Surrogate-model predictions

Q: What does surrogate DFT-HSE06 give for a nearest-neighbor Cu<sub>i</sub>–Cu<sub>i</sub> pair in rhombohedral perovskite LAO (remark: shallow levels aren't counted)?
A: The transition level above valence band (+5/+4) is 0.18 eV.

Q: What does ML-DFT-HSE06 give for a nearest-neighbor Lu<sub>Hf</sub>–Mo<sub>Hf</sub> pair in monoclinic hafnia?
A: The binding energy (positive if they attract) (Lu_Hf(-1) + Mo_Hf(-1) → Lu_Hf–Mo_Hf(-2)) is -0.21 eV.

Task: estimate the ML-DFT-HSE06 result for a nearest-neighbor Ga<sub>Al</sub>–N<sub>O</sub> pair in α-aluminum oxide [R-3c].
Answer: binding energy (positive if they attract) (between neutral defects) 0.15 eV

Task: estimate the ML-estimated DFT-r2SCAN result for Au migration by the vacancy mechanism in SiC [P63mc] (4H, on C's site, paired with a vacancy of C, charge -1).
Answer: migration barrier 4.02 eV

Q: What does ML-predicted DFT-HSE06 give for a nearest-neighbor Ca<sub>Zr</sub>–Sr<sub>Hf</sub> pair in ordered Hf<sub>0.5</sub>Zr<sub>0.5</sub>O<sub>2</sub> [Pc] (an ordered alloy) (remark: shallow levels aren't counted)?
A: The transition level above valence band (0/-2) is 1.31 eV.

Q: What does ML-DFT-HSE06 give for Mn on Ga's site next to interstitial N in beta-Ga2O3 [C2/m] (remark: shallow levels aren't counted)?
A: The transition level below conduction band (+3/+2) is 3.42 eV.

Task: estimate the estimated DFT-HSE06 result for a nearest-neighbor Be<sub>i</sub>–Fe<sub>i</sub> pair in zincblende gallium(III) arsenide (remark: shallow levels aren't counted).
Answer: transition level above valence band (+2/0) 0.92 eV

Task: estimate the ML-predicted DFT-HSE06 result for migration of the selenium interstitial in yttrium oxyfluoride [R-3m] (rhombohedral, q = -2).
Answer: migration barrier 1.56 eV

Q: What does ML-estimated DFT-HSE06 give for a nearest-neighbor Hf<sub>B</sub>–Ti<sub>B</sub> pair in c-boron arsenide (remark: shallow levels aren't counted)?
A: The transition level above valence band (+1/0) is 1.76 eV.

Q: What does ML-predicted DFT-HSE06 give for Cd on Zr's site next to Ga on Si's site in ZrSiO4 [I41/amd]?
A: The binding energy (positive if they attract) (Cd_Zr(-2) + Ga_Si(-1) → Cd_Zr–Ga_Si(-3)) is -0.67 eV.

Q: What does surrogate DFT-HSE06 give for migration of the yttrium interstitial in stannous oxide [P4/nmm] (tetragonal, q = +1)?
A: The migration barrier is 0.88 eV.

Task: estimate the ML-predicted DFT-r2SCAN result for migration of the molybdenum interstitial in copper(I) oxide [Pn-3m] (cuprite, q = +3).
Answer: migration barrier 0.97 eV

Task: estimate the surrogate DFT-r2SCAN result for migration of the tellurium interstitial in aluminum nitride [P6<sub>3</sub>mc] (wurtzite, q = -2).
Answer: migration barrier 1.27 eV

Task: estimate the ML-estimated DFT-r2SCAN result for migration of the cobalt interstitial in yttria [Ia-3] (bixbyite, q = +2).
Answer: migration barrier 1.11 eV

Task: estimate the ML-DFT-HSE06 result for a nearest-neighbor S<sub>C</sub>–Cl<sub>i</sub> pair in diamond (carbon).
Answer: binding energy (positive if they attract) (between neutral defects) 2.31 eV

Q: What does surrogate DFT-HSE06 give for a nearest-neighbor Al<sub>In</sub>–Si<sub>In</sub> pair in zincblende indium(III) phosphide?
A: The binding energy (positive if they attract) (between neutral defects) is -0.06 eV.

Task: estimate the ML-predicted DFT-r2SCAN result for migration of the iron interstitial in disilicon dinitride oxide [Cmc2<sub>1</sub>] (orthorhombic, q = +1).
Answer: migration barrier 0.46 eV

Task: estimate the ML-DFT-r2SCAN result for migration of the cobalt interstitial in ordered Si<sub>0.5</sub>Ge<sub>0.5</sub> [F-43m] (ordered zinc-blende, q = -1).
Answer: migration barrier 0.57 eV

Q: What does surrogate DFT-HSE06 give for a nearest-neighbor Nb<sub>Sn</sub>–C<sub>i</sub> pair in cassiterite (stannic oxide)?
A: The binding energy (positive if they attract) (Nb_Sn(+1) + C_i(0) + e⁻ → Nb_Sn–C_i(0)) is 0.72 eV.

Task: estimate the ML-DFT-HSE06 result for a nearest-neighbor N<sub>O</sub>–Li<sub>i</sub> pair in bixbyite indium(III) oxide (remark: shallow levels aren't counted).
Answer: transition level above valence band (+3/+2) 1.13 eV

Q: What does ML-DFT-HSE06 give for a nearest-neighbor P<sub>Hf</sub>–C<sub>i</sub> pair in zircon-type hafnium orthosilicate (remark: shallow levels aren't counted)?
A: The transition level above valence band (0/-1) is 4.04 eV.

Task: estimate the ML-predicted DFT-HSE06 result for a nearest-neighbor Sn<sub>La</sub>–Ta<sub>La</sub> pair in A-type lanthana.
Answer: binding energy (positive if they attract) (Sn_La(-1) + Ta_La(+2) → Sn_La–Ta_La(+1)) 0.61 eV

Task: estimate the ML-estimated DFT-r2SCAN result for migration of the iron interstitial in titania [P4<sub>2</sub>/mnm] (rutile, q = 0).
Answer: migration barrier 0.65 eV

Task: estimate the ML-predicted DFT-HSE06 result for a nearest-neighbor F<sub>O</sub>–N<sub>i</sub> pair in α-quartz germania.
Answer: binding energy (positive if they attract) (Fermi level at the conduction band's bottom) 1.13 eV

Q: What does ML-DFT-HSE06 give for a nearest-neighbor Al<sub>Zr</sub>–Sb<sub>Zr</sub> pair in monoclinic zirconium dioxide [P2<sub>1</sub>/c] (remark: shallow levels aren't counted)?
A: The transition level above valence band (+1/0) is 0.74 eV.

Task: estimate the ML-estimated DFT-HSE06 result for B on Si's site next to Sb on Si's site in α-quartz SiO2 [P3221].
Answer: binding energy (positive if they attract) (B_Si(0) + Sb_Si(+1) → B_Si–Sb_Si(+1)) 0.4 eV

Q: What does estimated DFT-HSE06 give for a nearest-neighbor C<sub>O</sub>–F<sub>O</sub> pair in wurtzite zinc(II) oxide (remark: shallow levels aren't counted)?
A: The transition level above valence band (+3/+1) is 0.38 eV.

Task: estimate the surrogate DFT-HSE06 result for a nearest-neighbor Pt<sub>Si</sub>–Mn<sub>i</sub> pair in c-silicon (remark: shallow levels aren't counted).
Answer: transition level above valence band (+2/+1) 0.04 eV

Task: estimate the ML-DFT-HSE06 result for a nearest-neighbor V<sub>Ge</sub>–Na<sub>i</sub> pair in diamond-cubic germanium.
Answer: binding energy (positive if they attract) (v_Ge(-3) + Na_i(+1) → v_Ge–Na_i(-2)) 1.25 eV

Q: What does estimated DFT-HSE06 give for a nearest-neighbor Sc<sub>In</sub>–K<sub>i</sub> pair in CuAu-I ordered In<sub>0.5</sub>Ga<sub>0.5</sub>As (an ordered alloy)?
A: The binding energy (positive if they attract) (between neutral defects) is 0.06 eV.

Q: What does estimated DFT-HSE06 give for migration of the niobium interstitial in boron nitride [P6<sub>3</sub>/mmc] (hexagonal, q = +1)?
A: The migration barrier is 0.39 eV.

Task: estimate the surrogate DFT-r2SCAN result for migration of the bromine interstitial in calcium fluoride [Fm-3m] (fluorite-type, q = +1).
Answer: migration barrier 1 eV